Q: What does ML-DFT-HSE06 give for Sr₃B₂P₄ [P2₁2₁2₁, No. 19]?
A: The estimated band gap is 2.1 eV.

Task: estimate the ML-DD-RSH-CAM with spin-orbit coupling result for TiC4O4 [I4/mcm].
Answer: estimated band gap 2.9 eV

Q: What does ML-DFT-HSE06 give for NaLi₂As₃Au₆O₁₈ [P2, No. 3]?
A: The estimated band gap is 2.8 eV.

Q: What does ML-GW (G₀W₀@HSE06) give for Cu₂CdSnTe₂Cl₂ [R3m, No. 160]?
A: The estimated band gap is 1.5 eV.